Properties predicted by machine learning for possibly hypothetical materials (not calculations)

We ran ML-r²SCAN on PdMn on amorphous ZrO2 (remark: a learned potential made the glass) and found that its ideal work of separation with unrelaxed surfaces is 1.46 J m-2. When AgNi(CO3)2 [No. 15] is calculated with ML-r2SCAN+U+rVV10, the B_0 is 105 GPa. We ran ML-r²SCAN on a (001) slab of Cu3Sn4 [No. 12] and found that its WF is 4.35 eV. We ran ML-r2SCAN+rVV10 on Sn (101) on top of MoB (001) (remark: this method failed a lab check) and found that its ideal work of separation (W_sep) is 2.11 J m-2. We ran ML-r²SCAN on a neutral nitrogen monovacancy in CsZr5N6 [No. 194] (N-rich regime) and found that its E_f is 3.60 eV. When a (10-10) slab of K4V2O7 [No. 164] is calculated with ML-r²SCAN, the surface energy per unit area is 0.38 J m-2. When Sr4Mg3Cd3Te2S8 [P2/m] is calculated with ML-r2SCAN+rVV10, the hole effective mass m_p* is 0.67 m0. We ran ML-r2SCAN+rVV10 on amorphous GeAsSe (atomic ratio Ge:As:Se = 37:15:48) (remark: a learned potential made the glass) and found that its Young's modulus is 25.9 GPa. When the BiF3 (101)/AlInAs2 (112) [zincblende (110)] heterojunction is calculated with ML-r2SCAN+rVV10 with HSE06 band edges, the valence band discontinuity ΔE_v (positive if higher in BiF3) is -4.28 eV. When the (11-20) surface of Hf12Zn6Fe10Cu3Pt3 [R3m] is calculated with an ML model of the study of adsorption in HSE06+D4 (starting from r2SCAN+rVV10's structures), the HSE06-D4 E_ad of H is -1.15 eV. We ran ML-r2SCAN+D3 on amorphous GeTeS (atomic ratio Ge:Te:S = 33:43:24) (remark: a learned potential made the glass) and found that its estimated gap without tail states is 1.15 eV. We ran ML-r²SCAN on a (102) slab of KIn4 [No. 139] and found that its surface energy per unit area is 0.48 J m-2. When the AlSb (110)/LaZn interface is calculated with ML-r2SCAN with HSE06 band edges (remark: this method failed a lab check), the n-type barrier height is 0.72 eV. When Cs4Rb2AlBi2F15 [No. 225] is calculated with ML-r²SCAN, the formation enthalpy is -3.04 eV per atom. We ran ML-r2SCAN+rVV10 on La8SnBi4Se3 [No. 166] and found that its B_0 is 60 GPa. When YIr2 on InP(110) is calculated with ML-r²SCAN, the interfacial energy is 0.24 J m-2. We ran ML-r2SCAN+rVV10 on cubic ZnS (110) on top of Ta2O5 (110) (remark: this method failed a lab check) and found that its ideal work of separation (W_sep) is 0.71 J m-2. We ran ML-r²SCAN on Sr2AuGa [No. 11] and found that its shear modulus is 13.1 GPa. We ran ML-r²SCAN on the (110) surface of TaTiN2 [P4/mmm] and found that its surface energy per unit area is 1.41 J m-2. We ran ML-r²SCAN on BaTa3S7 [No. 174] and found that its estimated band gap is 0.00 eV. We ran ML-r²SCAN on LuAl2Si2B5 [No. 123] and found that its estimated band gap is 0.00 eV. When Sc15Be4Ni2Ru6Au3 [P-3m1] is calculated with ML-r²SCAN, the B_0 is 120 GPa. When the NbC (100)/1L HfSe2 junction is calculated with ML-r2SCAN+rVV10 with HSE06 band edges (remark: this method failed a lab check), the n-type barrier height is 0.19 eV. We ran ML-r2SCAN with HSE06 band edges on F on O's site in Y2O3 [Pnma] (remark: further charges may be stable) and found that its trap level E_t − E_v (0/-1) is 4.56 eV.